A fitted model's guesses:

Compound  Theory  Remark  Estimated Tauc gap [eV]
melt-quenched amorphous In–Ge–Se (55 at.% In, 19 at.% Ge and 26 at.% Se)  ML-r²SCAN with HSE06's shift  a learned potential made the glass; this method failed a lab check  0.3
melt-quenched amorphous AlSiHfOx (Al:Si:Hf = 75:19:6)  ML-r²SCAN with HSE06's shift  a learned potential made the glass; this method failed a lab check  6.0
melt-quenched amorphous Sb–Te–Se (17 at.% Sb, 48 at.% Te and 35 at.% Se)  ML-r²SCAN with HSE06's shift  a learned potential made the glass; this method failed a lab check  0.7
melt-quenched amorphous TaBiSiOx (Ta:Bi:Si = 60:29:11)  ML-r²SCAN with HSE06's shift  a learned potential made the glass; this method failed a lab check  4.3